# Machine-learning estimates for known or invented materials

Ge–Si–Sb–Se–S glass (21 at.% Ge, 10 at.% Si, 34 at.% Sb, 5 at.% Se and 30 at.% S) by ML-HSE06 (remark: a learned potential made the glass) -> predicted bandgap without tail states 1.65 eV
amorphous Si56La26Sr18 oxide by ML-r2SCAN (remark: a learned potential made the glass) -> predicted electronic gap counting tail states 4.50 eV
SiYLaON glass (29 at.% Si, 6.2 at.% Y, 3.5 at.% La, 39.3 at.% O and 22.1 at.% N) by ML-HSE06 (remark: a learned potential made the glass) -> predicted electronic gap counting tail states 4.48 eV
SiLaSrON glass (19.6 at.% Si, 15 at.% La, 3.8 at.% Sr, 54.3 at.% O and 7.4 at.% N) by ML-r2SCAN (remark: a learned potential made the glass) -> predicted electronic gap counting tail states 3.71 eV
SiAlTaON glass (21.1 at.% Si, 8.7 at.% Al, 6.5 at.% Ta, 47.7 at.% O and 15.9 at.% N) by ML-HSE06 (remark: a learned potential made the glass) -> predicted electronic gap counting tail states 3.73 eV
amorphous Se84Sc16 oxide by ML-HSE06 (remark: a learned potential made the glass) -> predicted electronic gap counting tail states 4.41 eV
Ge–As–Te–Se glass (10 at.% Ge, 28 at.% As, 38 at.% Te and 24 at.% Se) by ML-HSE06 (remark: a learned potential made the glass) -> predicted bandgap without tail states 1.63 eV
Al–Ge–Te–Se glass (28 at.% Al, 37 at.% Ge, 15 at.% Te and 20 at.% Se) by ML-HSE06 (remark: a learned potential made the glass) -> predicted bandgap without tail states 1.94 eV
Ge–Si–Sb–Se glass (8 at.% Ge, 8 at.% Si, 26 at.% Sb and 58 at.% Se) by ML-r²SCAN+D3 (remark: a learned potential made the glass) -> predicted bandgap without tail states 1.65 eV
As–Se–S glass (39 at.% As, 39 at.% Se and 22 at.% S) by ML-HSE06 (remark: a learned potential made the glass) -> predicted bandgap without tail states 2.32 eV
amorphous Si67Ti33 oxynitride with 39% N by ML-HSE06 (remark: a learned potential made the glass) -> predicted electronic gap counting tail states 2.94 eV
tantalum niobium silicon oxide glass (Nb/(Ta+Nb+Si) = 0.22, Si/(Ta+Nb+Si) = 0.17) by ML-r2SCAN (remark: a learned potential made the glass) -> predicted electronic gap counting tail states 3.46 eV
AlYON glass (40.9 at.% Al, 1.7 at.% Y, 44.2 at.% O and 13.2 at.% N) by ML-r2SCAN (remark: a learned potential made the glass) -> predicted electronic gap counting tail states 3.18 eV
amorphous Sb oxide by ML-r2SCAN (remark: a learned potential made the glass) -> predicted electronic gap counting tail states 2.31 eV
strontium lanthanum silicon oxide glass (La/(Sr+La+Si) = 0.3, Si/(Sr+La+Si) = 0.26) by ML-r2SCAN (remark: a learned potential made the glass) -> predicted electronic gap counting tail states 3.91 eV
amorphous Ge39Sb21S34Se6 by ML-r²SCAN+D3 (remark: a learned potential made the glass) -> predicted bandgap without tail states 1.28 eV
As–Se–S glass (61 at.% As, 6 at.% Se and 33 at.% S) by ML-r²SCAN+D3 (remark: a learned potential made the glass) -> predicted bandgap without tail states 1.67 eV
Ga–Si–Se glass (5 at.% Ga, 23 at.% Si and 72 at.% Se) by ML-r²SCAN+D3 (remark: a learned potential made the glass) -> predicted bandgap without tail states 2.01 eV
Ga–Si–Se glass (22 at.% Ga, 11 at.% Si and 67 at.% Se) by ML-r²SCAN+D3 (remark: a learned potential made the glass) -> predicted bandgap without tail states 1.81 eV
As–Sb–Se glass (9 at.% As, 10 at.% Sb and 81 at.% Se) by ML-r²SCAN+D3 (remark: a learned potential made the glass) -> predicted bandgap without tail states 1.35 eV
Al–Ge–Te–Se glass (14 at.% Al, 22 at.% Ge, 59 at.% Te and 5 at.% Se) by ML-HSE06 (remark: a learned potential made the glass) -> predicted bandgap without tail states 1.45 eV
titanium tantalum silicon yttrium oxide glass (Ta/(Ti+Ta+Si+Y) = 0.26, Si/(Ti+Ta+Si+Y) = 0.25, Y/(Ti+Ta+Si+Y) = 0.15) by ML-HSE06 (remark: a learned potential made the glass) -> predicted electronic gap counting tail states 4.44 eV
SiYTaON glass (18.9 at.% Si, 13.3 at.% Y, 4.8 at.% Ta, 49.1 at.% O and 13.8 at.% N) by ML-r2SCAN (remark: a learned potential made the glass) -> predicted electronic gap counting tail states 3.24 eV
As–S glass (57 at.% As and 43 at.% S) by ML-r²SCAN+D3 (remark: a learned potential made the glass) -> predicted bandgap without tail states 1.78 eV